A fitted model's guesses for real and hypothetical materials

Formula; Symmetry; Method; Formation energy per atom [eV/atom]
Rb₆Th₃B₉SbO₂₄; Pmm2; ML-HSE06 hybrid DFT; -2.69